Surrogate-model predictions

HoN(100)/SrMoO4(001) by ML-estimated r²SCAN+rVV10 -> ideal work of separation 0.7 J/m²
I4/mmm HfH2(112) on Fm-3m PbS(100) by ML-estimated r²SCAN+rVV10 (remark: this method failed a lab check: work of separation) -> ideal work of separation 1.6 J/m²
AlN(10−10) covered by Sr(001) by ML-estimated r²SCAN+rVV10 (remark: this method failed its lab check) -> ideal work of separation 1.4 J/m²
R-3m RbYS2(0001) on Fm-3m Na2O(111) by ML-estimated r²SCAN+rVV10 -> ideal work of separation 0.3 J/m²